Estimates from a network trained on simulations for known or invented materials (not first-principles results):

With ML-r2SCAN, we obtain for Ag3BiCa2O6 (space group C2/m) a C66 of 40.3 GPa.

Calculations on LiBiO2 (space group C2/c, monoclinic) with ML-r2SCAN + spin-orbit coupling yield a spin-splitting energy ΔE (VB) of 0.00 meV.